Properties predicted by machine learning for materials that may not exist (not first-principles results).

* magnesium fluoride (MgF2) in P63/mmc, #194: ML-r²SCAN shifted to the HSE06 gap birefringence in the long-wavelength limit 0.009